1. amorphous SiO2/HfO2 with an oxide layer of 50% Nd and 50% Rb: ML-r2SCAN (remark: a learned potential made the glass; this method failed a lab check; the HfO2 is largely crystalline) threshold voltage shift ΔVth -1.299 V
2. La₂GaTe (Cmcm), Ga/La site exchange, charge: 0: ML-r2SCAN+rVV10 energy cost of swapping two nearby atoms 4.24 eV
3. SrAl2B2O7 (P2/m), B on Al's site: ML-HSE06 (remark: further charges may be stable) trap level Et − Ev (+1/0) 1.11 eV
4. SrNi2(AsO4)2 (P-1), (011) surface, from the bulk band edges: ML-HSE06 ionization energy 7.51 eV
5. MoS₂ monolayer on a TaS₂ electrode: ML-r2SCAN+rVV10 with HSE06 band edges (remark: this method failed a lab check) n-type SBH 1.71 eV
6. NbGaSi (Fdd2): ML-HSE06 predicted band gap 0.00 eV
7. La₂Ni₂Te (P-6m2): ML-HSE06 predicted band gap 0.00 eV
8. Au (001) in contact with ZrC (110): ML-r2SCAN+rVV10 (remark: this method failed a lab check) ideal work of separation 3.02 J m-2
9. amorphous SiO₂/Os₃W interface: ML-r2SCAN (remark: a learned potential made the glass) unrelaxed interfacial separation energy per unit area 1.08 J m-2
10. Co (0001) in contact with diamond-type C (001): ML-r2SCAN+rVV10 with HSE06 band edges n-type SBH 4.37 eV
11. Ni₉Sr (P4/m), (111) face: ML-PBEsol surface formation energy 1.80 J m-2
12. Li₈Te₂O₉ (P-1), temperature: 300: ML-r2SCAN average lattice thermal conductivity κL at room temperature without isotope scattering (Boltzmann transport equation, r2SCAN) 2.67 W/mK
13. BaPb₇Zr₄Ti₄O₂₄ (Fmm2): ML-r2SCAN mh 0.87 m_e
14. cubic SrTiO₃ (100)/rhombohedral Ba₂NF (10-14) junction: ML-r2SCAN+rVV10 with HSE06 band edges VBO (SrTiO₃ − Ba₂NF) -1.59 eV
15. Sr₂AgAu₄Si₃ (P-4m2): ML-r2SCAN predicted band gap 0.00 eV
16. K2Te5 (C2/m), interstitial Li: an ML model of the study of a defect (r2SCAN, against HSE06's band edges) (remark: further charges may be stable) ΔEf of the defect at midgap under optimal growth conditions for its formation 0.66 eV
17. TaV₆Mo₅ (Cmmm): ML-r2SCAN plasma frequency 6.54 eV
18. HfSiTe₄ (C2/c), Ti(Hf) center: ML-r2SCAN (remark: further charges may be stable) acceptor ionization energy (0/−1) 0.73 eV
19. SiGe (100) covered by Nb₃Ga₂: ML-r2SCAN interfacial energy per unit area (γ_int) 0.91 J m-2
20. ZrB amorphous alloy (atomic ratio Zr:B = 79:21): ML-r2SCAN (remark: a learned potential made the glass) formation energy -0.10 eV/atom
21. In0.125Ga0.875As0.5625P0.4375/AlAs on AlAs(001): ML-HSE06 with spin–orbit coupling (remark: this method failed a lab check) VBO (In₀.₁₂₅Ga₀.₈₇₅As₀.₅₆₂₅P₀.₄₃₇₅ − AlAs) 0.44 eV
22. Cs₂NaVCl₆ (Fm-3m): ML-r2SCAN+U+rVV10 and HSE06 ε_inf 2.89
23. orthorhombic ZnSiN₂ (100)/hexagonal MoTe₂ (0001) junction, lattice match 2: ML-r2SCAN+rVV10 with HSE06 band edges VBO (ZnSiN₂ − MoTe₂) -1.67 eV
24. HfAg2 (P-3m1), (10-11) surface: ML-r2SCAN work function φ 4.10 eV